| Compound | Symmetry | Method | Vibrational Helmholtz free energy at 200 K [meV atom⁻¹] |
|---|---|---|---|
| monoclinic C2 O18 Ru3 Ti4 | C2/m, no. 12 | ML-r2SCAN+U | 78.9 |
| CuGaSeS | I212121 | ML-DFT-r2SCAN | 11.3 |
| monoclinic Ca1 Fe4 Ni1 O8 | C2/m, no. 12 | ML-r2SCAN+U | 57.3 |
| rhombohedral Mg1 O6 Sr1 Ti2 | R3, no. 146 | ML-r2SCAN+U | 59.8 |